Estimates, from a fitted model

# ML-estimated band gap [eV]; ML-estimated thermal conductivity k [W/(cm K)]; ML-estimated Debye characteristic temperature [kelvin]; ML-estimated hardness [HV]; ML-estimated formation enthalpy [eV/atom]
Ca3Fe0.5Co0.5RhO6: 1.38 0.026 420 726 -2.40
Rb9Sr2Cr5Se6S8: 1.45 0.008 200 196 -1.32
AgGa3Sb2Se2 (P-4m2): 0.67 0.020 230 291 -0.36
SrLiN (F-43m): 1.41 0.036 380 440 -0.58
Sc3K2Sb3O14 (R-3m): 4.19 0.034 460 662 -2.56
Sr3Zr3MnPbO11: 2.98 0.016 450 705 -3.17
Tl2In2Se7: 1.46 0.0058 150 88 -0.38
Cs2AgBiBr3.1I2.9: 2.06 0.0030 120 74 -1.12